{"compound": "cubic calcium hafnium oxide Ca₆HfO₈", "space_group": "#225", "system": "copper dopant on a hafnium site, growth conditions giving the lowest defect formation energy", "method": "ML-r2SCAN with HSE06 band edges", "remark": "further charges may be stable", "formation energy with the Fermi level at midgap [eV]": 1.18}
{"compound": "rhombohedral bismuth iron telluride Bi₂FeTe₄", "space_group": "#166", "method": "ML-r²SCAN", "ΔHf [eV atom⁻¹]": -0.15}
{"compound": "monoclinic lithium ruthenium oxide Li₅RuO₄", "space_group": "#12", "method": "ML-HSE", "high-frequency relative permittivity": 3.82}
{"compound": "triclinic ScPO₂(SeO₃)₂", "space_group": "#2", "method": "ML-HSE", "high-frequency relative permittivity": 3.03}
{"compound": "SrF₂(110)/Ga₂Se₃(010) heterojunction", "method": "ML-r2SCAN+rVV10 with HSE06 band edges", "valence-band offset (SrF₂ minus Ga₂Se₃) [eV]": -4.61}
{"compound": "triclinic Sr₆Ca₄Zr₅Mn₅O₃₀", "space_group": "#1", "system": "T = 300 K", "method": "ML-r2SCAN+U", "lattice thermal conductivity κ_pure of isotopically pure material [W m⁻¹ K⁻¹]": 3.15}
{"compound": "Sn/AlGaN₂(101̄0) stack", "method": "ML-r2SCAN with HSE06 band edges", "remark": "this method failed a lab check", "Schottky barrier to the conduction band [eV]": 1.76}
{"compound": "orthorhombic intermetallic Mo₅Ga₂Al", "space_group": "#55", "method": "ML-r²SCAN", "ΔHf [eV atom⁻¹]": -0.13}
{"compound": "orthorhombic intermetallic Ti₃V₁₃", "space_group": "#38", "method": "ML-r²SCAN", "shear modulus μ [GPa]": 39.1}
{"compound": "amorphous As36Ga15Se49", "method": "ML-r2SCAN+D3", "remark": "a learned potential made the glass", "per-atom formation energy [eV atom⁻¹]": -0.19}
{"compound": "orthorhombic gadolinium tungsten oxide Gd₂WO₆", "space_group": "#19", "system": "(013) facet", "method": "ML-r2SCAN+U+rVV10", "IP [eV]": 6.43}
{"compound": "orthorhombic sodium gallium sulfide NaGaS₂", "space_group": "#26", "system": "(010) facet", "method": "ML-r²SCAN", "IP [eV]": 4.92}
{"compound": "VPt₂/ZnO(0001̄) stack", "method": "ML-r²SCAN", "specific interface energy γi [J/m²]": 0.83}
{"compound": "triclinic yttrium indium rhodium oxide Y₃InRh₄O₁₂", "space_group": "#1", "method": "ML-r2SCAN and HSE06", "low-frequency dielectric constant": 15.4}
{"compound": "MoTl on amorphous ZrO2", "method": "ML-r²SCAN", "remark": "a learned potential made the glass", "unrelaxed work of separation [J/m²]": 0.57}
{"compound": "glassy Te-Si-Ge (26 at.% Si and 12 at.% Ge, balance Te)", "method": "ML-r2SCAN+rVV10", "remark": "a learned potential made the glass", "energy of formation ΔEf [eV atom⁻¹]": 0.04}
{"compound": "Zr22At7NCl50", "space_group": "P21", "method": "ML-r2SCAN+rVV10", "electron effective mass [m₀]": 15.4}
{"compound": "triclinic iron niobium fluoride FeNb₂F₁₂", "space_group": "#2", "method": "ML-r2SCAN+U+rVV10", "hole eff. mass [m₀]": 43}
{"compound": "tetragonal intermetallic CsCaBi", "space_group": "#129", "method": "ML-r2SCAN+rVV10", "electron effective mass [m₀]": 0.205}
{"compound": "amorphous Ge47Hf33Ni11Zr9 oxide", "method": "ML-r²SCAN", "remark": "a learned potential made the glass", "low-frequency dielectric constant": 12.4}
{"compound": "orthorhombic PtOF₂", "space_group": "#29", "system": "sulfur dopant on a fluorine site", "method": "ML-HSE", "remark": "further charges may be stable", "donor level (1+/0) above Ev [eV]": 0.73}
{"compound": "Fe3As7O13Cl", "space_group": "R3c", "method": "ML-r2SCAN+U", "K0 [GPa]": 35.5}
{"compound": "tetragonal nickel zinc silicide Ni₄Zn₃Si", "space_group": "#123", "method": "ML-r²SCAN", "Drude plasma frequency [eV]": 5.76}
{"compound": "triclinic Fe₅O₂(PO₄)₂", "space_group": "#2", "system": "(11̄1) facet, from the bulk band edges", "method": "ML-r²SCAN", "IP [eV]": 5.00}